{"formula": "Ca2YGdO6", "sg": "R3", "xc": "ML-r2SCAN meta-GGA", "θD [K]": 444}
{"formula": "ScTaB4", "sg": "P6/mmm", "xc": "ML-r2SCAN meta-GGA", "θD [K]": 872}
{"formula": "YScTi8P24", "sg": "P2/m", "xc": "ML-r2SCAN meta-GGA", "θD [K]": 593}
{"formula": "Tb2Ce2O5S2", "sg": "P21", "xc": "ML-r2SCAN meta-GGA", "θD [K]": 362}
{"formula": "Na4HfNp2Sn3O16", "sg": "C2", "xc": "ML-r2SCAN meta-GGA", "θD [K]": 413}
{"formula": "Y4Ga6RuPt", "sg": "R-3m", "xc": "ML-r2SCAN meta-GGA", "θD [K]": 341}
{"formula": "BaMnSe2", "sg": "Pnma", "xc": "ML-r²SCAN+rVV10", "θD [K]": 224}
{"formula": "NbNi6Zn", "sg": "P4/mmm", "xc": "ML-r2SCAN meta-GGA", "θD [K]": 473}
{"formula": "NbFe4Ru5", "sg": "P4/mmm", "xc": "ML-r2SCAN meta-GGA", "θD [K]": 456}
{"formula": "Hf2CoNiIr2Al2", "sg": "P-4m2", "xc": "ML-r2SCAN meta-GGA", "θD [K]": 322}
{"formula": "Al2Nb3W", "sg": "Pmm2", "xc": "ML-r2SCAN meta-GGA", "θD [K]": 382}
{"formula": "Ba6AlO8", "sg": "Fm-3m", "xc": "ML-r2SCAN meta-GGA", "θD [K]": 296}
{"formula": "LaRuMoF", "sg": "P4/nmm", "xc": "ML-r2SCAN meta-GGA", "θD [K]": 303}
{"formula": "Zn3Si6Ge5O22", "sg": "I41/a", "xc": "ML-r2SCAN meta-GGA", "θD [K]": 461}
{"formula": "Pd2CuAsS4", "sg": "I-4", "xc": "ML-r2SCAN meta-GGA", "θD [K]": 257}
{"formula": "Ca6Y2NiPt", "sg": "P63/mmc", "xc": "ML-r2SCAN meta-GGA", "θD [K]": 212}